Machine-learning estimates, not calculations

formula & space group & system & method & result \\
\hline
beta-Ga2O3 & - & Br_O-Ca_Ga pair & ML-predicted HSE06 & reaction energy gain for Br_O(+1) + Ca_Ga(+1) → Br_O–Ca_Ga(+2) 0.26 eV \\
cubic BN & - & Al at a site normally held by B directly beside one Li atom in place of a host B atom & surrogate HSE06 & defect-pair binding energy for Al_B(0) + Li_B(-2) → Al_B–Li_B(-2) -0.24 eV \\
corundum (Al2O3) & - & Ca_Al-F_O complex & ML-HSE06 & stabilization energy of the pair in Ca_Al(0) + F_O(+1) → Ca_Al–F_O(+1) 0.63 eV \\
4H-SiC & - & interstitial Cr next to interstitial O & estimated HSE06 & energy lowering upon pairing, Cr_i(0) + O_i(0) → Cr_i–O_i(0) 1.67 eV \\
2H-WSe2 & - & P on W's site next to Zn on W's site & estimated HSE06 & binding energy of the complex formed via P_W(-1) + Zn_W(-1) → P_W–Zn_W(-2) 0.24 eV \\
rhombohedral LaAlO3 & R-3c & interstitial C next to interstitial F & ML-estimated HSE06 & binding energy, neutral complex from neutral partners 2.93 eV \\
tungstenite (WS2) & P63/mmc & complex of a silver atom occupying a tungsten site and germanium substituting for tungsten & surrogate HSE06 & binding energy (positive if they attract) (Ag_W(-1) + Ge_W(-2) → Ag_W–Ge_W(-3)) -0.41 eV \\
bixbyite Y2O3 & - & first-neighbour pair formed by Sn at a site normally held by Y and Cl occupying one O site & ML-estimated HSE06 & neutral binding energy 2.62 eV \\
zinc-blende AlAs & - & Cr at an interstitial site immediately neighbouring one Cu atom in an interstitial position & estimated HSE06 & pair binding energy for a Fermi level at mid-gap 0.08 eV \\
zinc-blende SiGe & - & complex of B replacing a Ge atom and N substituting for Si, an ordered alloy & estimated HSE06 & binding energy in the neutral charge state 0.57 eV \\
wurtzite GaN & P63mc & F on N's site next to Si on N's site & ML-HSE06 & binding energy of the pair in charge state +3 -0.43 eV \\
β-Si3N4 & - & Li_i interstitial beside a N vacancy & ML-HSE06 & complex binding energy, v_N(+1) + Li_i(+1) → v_N–Li_i(+2) -0.18 eV \\